crystal; method; specific interface energy γi [J/m²]
ErH2–AlGaSb2(001) interface; ML-r2SCAN; 0.25
ReB2–AlP(001) interface; ML-r2SCAN; 2.77
Pd3B–AlN(10-10) interface; ML-r2SCAN; 1.98
IrO2–CdZnTe2(001) interface; ML-r2SCAN; -0.53
ScIr–InP(110) interface; ML-r2SCAN; 0.30
Zr5Si3 on Ge(111); ML-r2SCAN; 0.40
PtSn–4H-SiC(000-1) interface; ML-r2SCAN; 1.33
CoSi2–ZnSe(001) interface; ML-r2SCAN; 1.67
Ti5Sn3–Ga2AsSb(110) interface; ML-r2SCAN; 0.08
GdSi–Ge(100) interface; ML-r2SCAN; -0.06
CaSi–ZnO(0001) interface; ML-r2SCAN; -3.49
Zr2Rh–InAlAs2(110) interface; ML-r2SCAN; -0.11
ZrGa2–AlGaN2(10-10) interface; ML-r2SCAN; 1.23
ZrCr2 on AlAs(110); ML-r2SCAN; 0.37
Re–AlGaN2(0001) interface; ML-r2SCAN; 2.23
HfNi2Si2–BeTe(110) interface; ML-r2SCAN; 1.32
WNi4–Ge(111) interface; ML-r2SCAN; 0.34
IrSn2–4H-SiC(000-1) interface; ML-r2SCAN; 1.51
Au3In–ZnSe(110) interface; ML-r2SCAN; 0.53
ScNiGa2 on O-terminated diamond(001); ML-r2SCAN; -4.55
LaSi–InAs(110) interface; ML-r2SCAN; -0.80
ScCo2–ZnO(000-1) interface; ML-r2SCAN; -3.60
GdSi–4H-SiC(000-1) interface; ML-r2SCAN; 1.93
Lu5Si3–Si(100) interface; ML-r2SCAN; 0.93